Within ML-r2SCAN+rVV10 with HSE06 band edges, Pm-3m TiRu(100) on I4/mmm Ba2ZnN2(001) (remark: this method failed a lab check) is found to have an electron barrier of 0.17 eV.

Within ML-r2SCAN+rVV10 with HSE06 band edges, the tetragonal SrNb₄O₆(001)/InSe(0001) [P6̄m2] interface (remark: this method failed a lab check) is found to have an electron barrier of -0.24 eV.

Within ML-r2SCAN+rVV10 with HSE06 band edges, the A15 W(111)/cubic CdSe(110) interface (remark: this method failed a lab check) is found to have an electron barrier of -0.24 eV.

the α-Ta(110)/cubic CeO₂(110) interface was studied in ML-r2SCAN+rVV10 with HSE06 band edges (remark: this method failed a lab check), where its electron barrier equals 0.64 eV.

Within ML-r2SCAN+rVV10 with HSE06 band edges, the B2 HoHg(110)/rhombohedral Al₄C₃(0001) interface (remark: this method failed a lab check; 4f levels left out) is found to have an electron barrier of 0.56 eV.

the tetragonal Ni₂B(101)/4H-CdBr₂(0001) [4H polytype] interface was studied in ML-r2SCAN+rVV10 with HSE06 band edges (remark: this method failed a lab check), where its electron barrier equals 0.20 eV.

Pm-3n Mo3Si(100) on F-43m ZnTe(100) was studied in ML-r2SCAN+rVV10 with HSE06 band edges (remark: this method failed a lab check), where its electron barrier equals 1.42 eV.

Within ML-r2SCAN+rVV10 with HSE06 band edges, the hexagonal HfB₂(101̄1)/orthorhombic NiFe₂O₄(100) [spinel (110)] interface (remark: this method failed a lab check) is found to have an electron barrier of 1.08 eV.

the cubic NbC(100)/rhombohedral Sr₂NI(0001) interface was studied in ML-r2SCAN+rVV10 with HSE06 band edges (remark: this method failed a lab check), where its electron barrier equals 0.40 eV.

Within ML-r2SCAN+rVV10 with HSE06 band edges, the face-centered cubic Au(111)/cubic InSb(110) interface (remark: this method failed a lab check) is found to have an electron barrier of -0.19 eV.

Within ML-r2SCAN+rVV10 with HSE06 band edges, R-3 Mo3Te4(10-11) on Pmc21 AlGaN2(100) [wurtzite (11-20)], fit 2 (remark: this method failed a lab check) is found to have an electron barrier of 2.53 eV.

the cubic BaNbO₃(110)/tetragonal Ag₂BaGeS₄(100) interface was studied in ML-r2SCAN+rVV10 with HSE06 band edges (remark: this method failed a lab check), where its electron barrier equals 0.37 eV.

the face-centered cubic Pd(111)/tetragonal Bi₂O₂Se(103) interface, fit 2 was studied in ML-r2SCAN+rVV10 with HSE06 band edges (remark: this method failed a lab check), where its electron barrier equals -0.13 eV.

the cubic ScAl₃(110)/cubic ScPtSb(110) interface was studied in ML-r2SCAN+rVV10 with HSE06 band edges (remark: this method failed a lab check), where its electron barrier equals 0.85 eV.

Within ML-r2SCAN+rVV10 with HSE06 band edges, the α-W(111)/orthorhombic SiS₂(010) interface (remark: this method failed a lab check) is found to have an electron barrier of 1.86 eV.

Within ML-r2SCAN+rVV10 with HSE06 band edges, Cmmm Nb5B6(010) on P21/c TaON(11-1) (remark: this method failed a lab check) is found to have an electron barrier of 0.53 eV.

the orthorhombic HfSi(001)/trigonal BaMg₂P₂(0001) interface was studied in ML-r2SCAN+rVV10 with HSE06 band edges (remark: this method failed a lab check), where its electron barrier equals 0.34 eV.

Within ML-r2SCAN+rVV10 with HSE06 band edges, the hexagonal MoN(101̄0)/orthorhombic MoO₃(100) interface (remark: this method failed a lab check) is found to have an electron barrier of 0.22 eV.

Within ML-r2SCAN+rVV10 with HSE06 band edges, Pm-3m LiTl(110) on P42/mnm Bi2MgO6(101) (remark: this method failed a lab check) is found to have an electron barrier of -1.03 eV.

Within ML-r2SCAN+rVV10 with HSE06 band edges, the tetragonal ZrH₂(101)/cubic SrS(100) interface (remark: this method failed a lab check) is found to have an electron barrier of 0.63 eV.

the trigonal PtSe₂(0001)/orthorhombic InSbS₃(001) interface was studied in ML-r2SCAN+rVV10 with HSE06 band edges (remark: this method failed a lab check), where its electron barrier equals 0.56 eV.

the cubic TaN(100)/polar orthorhombic ZrO₂(110) interface, fit 2 was studied in ML-r2SCAN+rVV10 with HSE06 band edges (remark: this method failed a lab check), where its electron barrier equals 1.09 eV.

the orthorhombic NbB(010)/tetragonal AlGaAs₂(001) [zincblende (100)] interface was studied in ML-r2SCAN+rVV10 with HSE06 band edges (remark: this method failed a lab check), where its electron barrier equals 0.96 eV.

Within ML-r2SCAN+rVV10 with HSE06 band edges, P63/mmc Ti2AlC(0001) on Pnma Sb2Se3(100) (remark: this method failed a lab check) is found to have an electron barrier of 0.66 eV.